Rough figures, taken from calculations and perturbed at random.

Our approximate r²SCAN estimate of the shift of the band offsets (AlAs less GaAs) for N in place of As at the interface of AlAs on GaAs(001) (1.56×10¹⁴ per cm²) is 0.0 eV.
For carbon occupying Ge or Si lattice sites at the interface of Si$_{0.5}$Ge$_{0.5}$ on (111)-oriented silicon (1.95×10¹⁴ atoms/cm²) (remark: the alloy is an ordered stand-in), the approximate HSE shift of the band offsets (Si0.5Ge0.5 less Si) is -0.09 eV.
Note that the approximate HSE shift of the band offsets (In0.25Ga0.75N less GaN) for In$_{0.25}$Ga$_{0.75}$N on GaN(0001) with Cl incorporated interstitially at the interface (2.85×10¹⁴ atoms/cm²) is 1.0 eV.
Note that the approximate HSE shift of the band offsets (Si0.5Ge0.5 less Si) for tin occupying Ge or Si lattice sites at the interface of Si$_{0.5}$Ge$_{0.5}$ on (001)-oriented silicon (1.69×10¹⁴ atoms/cm²) (remark: the alloy is an ordered stand-in) is about -0.02 eV.
Checked the approximate r²SCAN shift of the band offsets (In0.25Ga0.75N less GaN) for substitutional As on the N site at the In$_{0.25}$Ga$_{0.75}$N/GaN(0001) interface (0.71×10¹⁴ atoms/cm²) and got about 0.0 eV.
Method: approximate r²SCAN; property: shift of the band offsets (In0.25Ga0.75As less GaAs); structure: substitutional Sb on the As site at the In$_{0.25}$Ga$_{0.75}$As/GaAs(001) interface (1.56×10¹⁴ atoms/cm²); value: about 0.01 eV.
With approximate r²SCAN, the shift of the band offsets (InAs less GaSb) for Bi in place of Sb at the interface of InAs on GaSb(001) (1.33×10¹⁴ per cm²) is about 0.0 eV.
For reference, the approximate r²SCAN shift of the band offsets (In0.25Ga0.75As less GaAs) for substitutional Sb on the As site at the In$_{0.25}$Ga$_{0.75}$As/GaAs(001) interface (1.56×10¹⁴ atoms/cm²) is about 0.02 eV.
The approximate r²SCAN number for the shift of the band offsets (Si0.75Ge0.25 less Si) of nitrogen occupying Ge or Si lattice sites at the interface of Si$_{0.75}$Ge$_{0.25}$ on (110)-oriented silicon (1.19×10¹⁴ atoms/cm²) (remark: another sort of site lies lower; the alloy is an ordered stand-in) is -0.03 eV.
As for Al- or Ga-site Sc at the AlAs-on-GaAs(001) interface (1.56×10¹⁴ atoms/cm²), the shift of the band offsets (AlAs less GaAs) with approximate HSE comes out at about 0.02 eV.
The shift of the band offsets (GaAs less Ge) obtained with approximate r²SCAN for S substituting for Ge at the interface between GaAs and the Ge(110) substrate (1.46×10¹⁴ atoms/cm²) (remark: another sort of site lies lower) is 0.4 eV.
For O in place of As at the interface of AlAs on GaAs(001) (1.56×10¹⁴ per cm²) (remark: a nearly equal site gives another shift), the approximate HSE shift of the band offsets (AlAs less GaAs) is about 0.0 eV.
Turning to substitutional P on the N site at the In$_{0.25}$Ga$_{0.75}$N/GaN(0001) interface (0.71×10¹⁴ atoms/cm²), the approximate r²SCAN shift of the band offsets (In0.25Ga0.75N less GaN) amounts to -0.04 eV.
Approximate r²SCAN predicts the shift of the band offsets (In0.5Al0.5As less InP) for Al- or In-site B at the In$_{0.5}$Al$_{0.5}$As-on-InP(001) interface (0.72×10¹⁴ atoms/cm²) to be 0.0 eV.
The shift of the band offsets (GaAs less Ge) obtained with approximate r²SCAN for Se substituting for Ge at the interface between GaAs and the Ge(001) substrate (1.55×10¹⁴ atoms/cm²) is 0.39 eV.
At the approximate r²SCAN level, the shift of the band offsets (Al0.25Ga0.75As less GaAs) for Al- or Ga-site In at the Al$_{0.25}$Ga$_{0.75}$As-on-GaAs(001) interface (0.78×10¹⁴ atoms/cm²) is 0.01 eV.
